# ML estimates for known or invented materials

At the ML-r²SCAN level, paired Ir-on-Gd and Gd-on-Ir antisites in Gd2IrHg (space group P4/mmm, no. 123) (charge: 0) shows an energy to exchange two nearby atoms of 3.70 eV.
According to ML-r²SCAN, paired Ga-on-Ni and Ni-on-Ga antisites in BaNiGa4 (space group Pmma, no. 51) (charge: 0) has an energy to exchange two nearby atoms of 1.13 eV.
At the ML-r²SCAN level, paired Te-on-Cs and Cs-on-Te antisites in Cs2Mg3Te4 (space group Ibam, no. 72) (charge: 0) shows an energy to exchange two nearby atoms of 3.72 eV.
According to ML-r²SCAN, paired Au-on-Mo and Mo-on-Au antisites in MoIr4Au3 (space group P4/mmm, no. 123) (charge: 0) has an energy to exchange two nearby atoms of 0.53 eV.
According to ML-r²SCAN, paired Zn-on-Ni and Ni-on-Zn antisites in NiZn5O6 (space group C2/m, no. 12) (charge: 0) has an energy to exchange two nearby atoms of 0.07 eV.
At the ML-r²SCAN level, In and Ir on each other's sites in Pm4TaInIrW (space group Pmma) (charge: 0) shows an energy to exchange two nearby atoms of 0.80 eV.
At the ML-r2SCAN+rVV10 level, paired P-on-Sb and Sb-on-P antisites in SbP3Se6 (space group P21/m, no. 11) (charge: 0) shows an energy to exchange two nearby atoms of 0.37 eV.
At the ML-r²SCAN level, paired Mn-on-Fe and Fe-on-Mn antisites in Mn3Fe (space group R-3m, no. 166) (charge: 0) shows an energy to exchange two nearby atoms of -0.01 eV.
At the ML-r²SCAN level, paired W-on-Ta and Ta-on-W antisites in Ta12WO33 (space group C2, no. 5) (charge: 0) shows an energy to exchange two nearby atoms of 0.82 eV.
According to ML-r2SCAN+U, paired Mo-on-Sr and Sr-on-Mo antisites in SrMo3O6(PO4)2 (space group P21/m, no. 11) (charge: 0) has an energy to exchange two nearby atoms of 4.97 eV.
According to ML-r2SCAN+rVV10, paired Al-on-In and In-on-Al antisites in InAlSb2 (space group P-4m2, no. 115) (charge: 0) has an energy to exchange two nearby atoms of -0.03 eV.
At the ML-r²SCAN level, paired Y-on-Ta and Ta-on-Y antisites in YTaO4 (yttrium orthotantalate) (space group P-1, no. 2) (charge: 0) shows an energy to exchange two nearby atoms of 2.30 eV.
At the ML-r²SCAN level, Sn and Sr on each other's sites in SrSnF4 (space group P63/m) (charge: 0) shows an energy to exchange two nearby atoms of 1.19 eV.
At the ML-r²SCAN level, paired F-on-O and O-on-F antisites in LuOF (lutetium oxide fluoride) (space group P4/nmm, no. 129) (charge: 0) shows an energy to exchange two nearby atoms of 0.38 eV.
According to ML-r²SCAN, Zr and S on each other's sites in Zr2S (space group P63/mmc) (charge: 0) has an energy to exchange two nearby atoms of 6.94 eV.
According to ML-r²SCAN, paired Sn-on-Mn and Mn-on-Sn antisites in La3YMn3Sn9 (space group P63/mmc, no. 194) (charge: 0) has an energy to exchange two nearby atoms of 1.31 eV.